Surrogate-model predictions (not first-principles results)

magnesium hexafluoroantimonate (MgSb₂F₁₂) (space group C2, no. 5) | ML-r²SCAN+rVV10 | shear modulus: 19.2 GPa
AlAs0.4375P0.5625/In0.0625Al0.9375P on GaP(001) | ML-HSE06+SOC (remark: this method failed a lab check) | hole barrier from the first layer into the second: 0.29 eV
Mg₄HgSe₅ (space group C2/m, no. 12) | ML-r²SCAN+rVV10 | shear modulus: 37.5 GPa
NbO(AsO₄) (space group C2/c, no. 15), (11-1) surface, from the bulk band edges | ML-HSE06 | ionization potential: 10.04 eV